Approximate values: calculated results with some random noise added.

For the cubic Ti2C (100)/rock-salt ThSe (100) interface, the approximate r2SCAN+rVV10 work of separation per unit area is about 1.5 J/m^2.
The work of separation per unit area obtained with approximate r2SCAN+rVV10 for the monoclinic NbSb2 (20-1)/rhombohedral InGaZnO4 (11-20) interface (remark: this method failed a lab check: work of separation) is about 0.79 J/m^2.
Entry for the α-Ti3SiC2 (0001)/orthorhombic MoP2 (010) interface: approximate r2SCAN+rVV10 work of separation per unit area = about 3.32 J/m^2.
According to approximate r2SCAN+rVV10, the work of separation per unit area for the AlB2-type ThNi2 (10-11)/rhombohedral CaSnF6 (01-12) interface (remark: this method failed a lab check: work of separation) equals 2.5 J/m^2.
With exchange and correlation described by approximate r2SCAN+rVV10, the work of separation per unit area for the cubic LaSn3 (100)/orthorhombic MgTi2O5 (001) interface (remark: this method failed a lab check: work of separation) is 0.95 J/m^2.
The approximate r2SCAN+rVV10 prediction for the work of separation per unit area of I-42d CuGaSe2(103) on Fdd2 Ag2O3(010) is about 3.0 J/m^2.
When P21/c TlAsS2(001) on Fm-3m CaSe(100) is treated with approximate r2SCAN+rVV10, the work of separation per unit area is 0.68 J/m^2.
System: the MAX-phase V2GaC (0001)/orthorhombic LaYO3 (110) interface (remark: this method failed a lab check: work of separation); functional: approximate r2SCAN+rVV10; work of separation per unit area: about 1.8 J/m^2.
The table lists the approximate r2SCAN+rVV10 work of separation per unit area for the SiC (110) (F-43m)/cubic SrTiO3 (110) interface as about 2.8 J/m^2.
